Learned estimates of DFT results for real and hypothetical materials.

At the ML-r2SCAN+rVV10 level, the hexagonal Hf (0001)/orthorhombic Sr2SnS4 (010) interface shows a minimum atom–atom distance between film and substrate of 2.46 Å.
At the ML-r2SCAN meta-GGA level, Cd2GaAgTe2Se2 (space group I-42m) shows a maximum k_t² of 0.31 %.
At the ML-r2SCAN meta-GGA level, Ti6CSi (space group P63mc) shows a crystal binding energy relative to isolated atoms of 5.59 eV/atom.
At the ML-r2SCAN meta-GGA level, Sc6Te2S (space group C2/m) shows a reflectivity at 450 nm of 38.9 %.
At the ML-r2SCAN meta-GGA level, SnPbAu4 (space group C2/m) shows a 13 component of the elastic stiffness tensor in Voigt notation of 75 GPa.
According to ML-r2SCAN+U, barium manganese tungstate (space group Fm-3m) has a DOS effective mass md* of the conduction band of 3.6 m₀.
At the ML-r2SCAN+U level, BaPr3Mn4O12 (space group Im-3m) (remark: 4f moments left out) shows a μ_0M_s of 0.793 T.
At the ML-r2SCAN meta-GGA level, ordered CoSb0.75As0.25 (space group Pmm2) shows a largest magnetic moment from the spin density integrated over an atomic sphere of 0.82 μ_B.
At the ML-r2SCAN meta-GGA level, Ca2Mg2Al15 (space group R-3m) shows a plasmonic figure of merit −ε′/ε″ at 633 nm of 0.94.
According to ML-r2SCAN meta-GGA, ScGaSiS7 (space group P6322) (at 300 K) has a median relaxation time τ of the heat carriers of 9.4 ps.
At the ML-r2SCAN+rVV10 level, RuOF2 (space group Immm) shows an energy difference from the first conduction band to the next with the same spin of 0.02 eV.
According to ML-r2SCAN+U+rVV10, Co3MoWO8 (space group P21212) has an energy by which FM order is favored over the best competing order of -32 meV per magnetic atom.
According to ML-HSE06 hybrid DFT, iron incorporated on the tin sublattice in Mg2SnSiAs4 (space group I-4) (remark: further charges may be stable) has a (0/−) acceptor level below the conduction band of 1.47 eV.
At the ML-r2SCAN meta-GGA level, LuSc3Al8 (space group R3m) shows a solar absorptance αs (opaque) of 40.0 %.
According to ML-r2SCAN meta-GGA, BaReOsB2 (space group I-4m2) has a V/N of 18.4 Å³ per atom.
At the ML-r2SCAN+SOC level, Fe2SBr2 (space group Cmc21) shows a spin splitting of the valence band of 5.29 meV.